Machine-learning estimates, not calculations

When Pmmn TaNi3(100) on R-3c Ga2O3(10-11) is calculated with ML-r2SCAN+rVV10 (remark: this method failed a lab check: work of separation), the interfacial work of separation is 2.82 J/m2.

When TmAu(110)/Ta(110) is calculated with ML-r2SCAN+rVV10, the interfacial work of separation is 3.27 J/m2.

When P4/mbm YB4(001) on P21 HfZrO4(001) [ferroelectric hafnia (100)] is calculated with ML-r2SCAN+rVV10 (remark: this method failed a lab check: work of separation), the interfacial work of separation is 2.32 J/m2.

We ran ML-r2SCAN+rVV10 on Lu(10-10)/ThIr5(0001) and found that its interfacial work of separation is 5.88 J/m2.

We ran ML-r2SCAN+rVV10 on TiAl(001)/Y2C3(100) and found that its interfacial work of separation is 3.7 J/m2.

When YNi2(110)/NbO(110) is calculated with ML-r2SCAN+rVV10, the interfacial work of separation is 2.66 J/m2.

We ran ML-r2SCAN+rVV10 on I4/mmm Mn2Au(110) on Cmc21 Mg2PN3(100) (remark: this method failed a lab check: work of separation) and found that its interfacial work of separation is 1.18 J/m2.

When MnSb(10-10)/ScAl3(111) is calculated with ML-r2SCAN+rVV10, the interfacial work of separation is 1.61 J/m2.

We ran ML-r2SCAN+rVV10 on LiPd(10-10)/Bi2In4S9(100) (remark: this method failed a lab check: work of separation) and found that its interfacial work of separation is 1.16 J/m2.

When I4/m Ti4O5(100) on Cmmm Nb5B6(010) is calculated with ML-r2SCAN+rVV10, the interfacial work of separation is 3.18 J/m2.

We ran ML-r2SCAN+rVV10 on Mo3Ga(111)/BAs(111)A (remark: this method failed a lab check: work of separation) and found that its interfacial work of separation is 3.69 J/m2.

We ran ML-r2SCAN+rVV10 on Co2MnGa(111)/NiGe(101) and found that its interfacial work of separation is 3.99 J/m2.

We ran ML-r2SCAN+rVV10 on LaBi(100)/BaAg5(10-10) and found that its interfacial work of separation is 1.09 J/m2.

We ran ML-r2SCAN+rVV10 on Pt5Se4(001)/YbHg(110) and found that its interfacial work of separation is 2.37 J/m2.

When YMg(110)/AlP(110) is calculated with ML-r2SCAN+rVV10 (remark: this method failed a lab check: work of separation), the interfacial work of separation is 2.25 J/m2.

When I4/mmm WSi2(001) on Im-3m Nb(111) is calculated with ML-r2SCAN+rVV10, the interfacial work of separation is 4.76 J/m2.

When Ti3O(0001)/Sr2ZnN2(110) is calculated with ML-r2SCAN+rVV10 (remark: this method failed a lab check: work of separation), the interfacial work of separation is 3.36 J/m2.

When Al(111)/Sn(100) is calculated with ML-r2SCAN+rVV10, the interfacial work of separation is 1.23 J/m2.

When Nb3Au(100)/MnSe(100) is calculated with ML-r2SCAN+rVV10 (remark: this method failed a lab check: work of separation), the interfacial work of separation is 2.25 J/m2.

We ran ML-r2SCAN+rVV10 on NiSi(111)/NiSb(10-11) and found that its interfacial work of separation is 3.14 J/m2.

We ran ML-r2SCAN+rVV10 on WN(10-10)/CoSi(100) and found that its interfacial work of separation is 1.51 J/m2.

When Ir(100)/Nb4O5(100) is calculated with ML-r2SCAN+rVV10, the interfacial work of separation is 5.09 J/m2.

We ran ML-r2SCAN+rVV10 on Im-3m Mo(100) on P6/mmm TaB2(10-12) and found that its interfacial work of separation is 5.84 J/m2.

We ran ML-r2SCAN+rVV10 on ScAlO3(110)/ZnGeO3(0001) and found that its interfacial work of separation is 1.59 J/m2.

We ran ML-r2SCAN+rVV10 on Fd-3m TiW(100) [bcc (100)] on F-43m InP(110) (remark: this method failed a lab check: work of separation) and found that its interfacial work of separation is 3.27 J/m2.

We ran ML-r2SCAN+rVV10 on Nb(110)/CuScO2(10-10) (remark: this method failed a lab check: work of separation) and found that its interfacial work of separation is 2.42 J/m2.

We ran ML-r2SCAN+rVV10 on Pnma Ni2Si(100) on I4/m Hf5Te4(100) and found that its interfacial work of separation is 1.74 J/m2.

When Ta(100)/MnF2(100) is calculated with ML-r2SCAN+rVV10 (remark: this method failed a lab check: work of separation), the interfacial work of separation is 2.16 J/m2.

We ran ML-r2SCAN+rVV10 on CdCN2(01-12)/Ca2SiO4(100) and found that its interfacial work of separation is 0.99 J/m2.

We ran ML-r2SCAN+rVV10 on Ni3S2(10-11)/cubic TaN(100) and found that its interfacial work of separation is 1.81 J/m2.

When YPt3(110)/CuInS2(101) is calculated with ML-r2SCAN+rVV10 (remark: this method failed a lab check: work of separation), the interfacial work of separation is 2.27 J/m2.

When LaCuOS(101)/BaCl2(001) is calculated with ML-r2SCAN+rVV10, the interfacial work of separation is 0.64 J/m2.